Crystal; Symmetry; Functional; Remark; Result
BaCo2SiSeS3; P1; ML-r²SCAN; -; high-frequency dielectric constant 8.0
pirquitasite (Ag2ZnSnS4); I-4; ML-r²SCAN; -; average linear thermal expansion coefficient at 300 K 6.4 ppm/°C
BeGa2Te4; P2_1/c; ML-HSE; -; high-frequency dielectric constant 8.1
Cr(110)/rutile-type GeO2(100) interface; -; ML-r²SCAN+rVV10 with HSE06 band edges; -; Schottky barrier Φn 0.19 eV
ordered Ba0.4Sr0.6O; P-3m1; ML-r²SCAN; -; valence-band hole effective mass 1.86 m0
a-Sb15Te74S11 (at.%); -; ML-HSE; a learned potential made the glass; estimated band gap Eg excluding band-tail states 1.15 eV
H dissolved in Mo at 500 K; -; ML-r²SCAN; -; free energy change per solute atom on segregation from the bulk to grain boundaries -0.89 eV
a-W23Si55B22 (at.%, 2.581 g/cc); -; ML-r²SCAN+rVV10; a learned potential made the glass; formation energy 0.26 eV per atom
Hf3SnO8; P-1; ML-r²SCAN; -; high-frequency dielectric constant 4.47
a-(Ta2O5)0.727(MgO)0.182(Sc2O3)0.091; -; ML-r²SCAN; a learned potential made the glass; static relative permittivity εr 18.2
MgBe2S3; Cmc21; ML-HSE; -; high-frequency dielectric constant 4.43
Ta2CSe; R-3m; ML-r²SCAN; -; enthalpy of formation -0.70 eV per atom